Calculated results with some random noise added

## HfZrO4 (space group Pc), interstitial Br atoms carrying total charge +1, ordered ferroelectric
approximate r2SCAN results
migration barrier (along [0 0 1]): 1.04 eV

## monoclinic HfO2, Ca substituting for Hf and Y occupying one Hf site side by side
approximate HSE06 results
remark: the host may rearrange around Ca_Hf–Y_Hf(-1); the host may rearrange around Ca_Hf(0)
complex binding energy for total charge -1: 0.56 eV

## tungstenite (WS2) (space group P63/mmc), nearest-neighbor pair of an extra, interstitial H atom and Re on the W site
approximate HSE06 results
remark: the donor level of Re_W is probably too deep
neutral-state association energy: 1.56 eV

## α-quartz SiO2, C_O substitution next to a Li_i interstitial
approximate HSE06 results
remark: C_O–Li_i(+1) is lower with its parts further apart
stabilization energy of the pair in C_O(0) + Li_i(+1) → C_O–Li_i(+1): -0.28 eV

## wurtzite GaN, Mg on Ga's site next to interstitial H
approximate HSE06 results
pair binding energy at total charge 0: 1.07 eV

## 4H-SiC, nearest-neighbour pair of P at a site normally held by Si and an empty C lattice site
approximate HSE06 results
binding energy (positive if they attract) (Fermi level at mid-gap): 0.91 eV

## hexagonal La2O3 (space group P-3m1), Ge occupying one La site as a nearest neighbour of the Si_La substitutional defect
approximate HSE06 results
binding energy of the pair in charge state -2: 0.48 eV

## cubic BN, nearest-neighbor pair of C replacing a N atom and C in place of one B atom
approximate HSE06 results
remark: at or just beyond a band edge in HSE06
transition level above valence band (0/-2): 6.03 eV

## monoclinic ZrO2 (space group P21/c), nearest-neighbor pair of a F_i interstitial and niobium at a zirconium site
approximate HSE06 results
remark: Nb_Zr–F_i can rearrange into a lower defect; the host may rearrange around F_i(0); F_i can rearrange into a lower defect
binding energy with pair and constituents neutral: 2.81 eV

## beta-Si3N4 (space group P63/m), nearest-neighbor pair of C on the Si site and C replacing a N atom
approximate HSE06 results
transition level above valence band (+1/0): 1.09 eV

## silicon, 1NN complex of the F interstitial with a vacant Si site
approximate HSE06 results
transition level above valence band (0/-1): 1.14 eV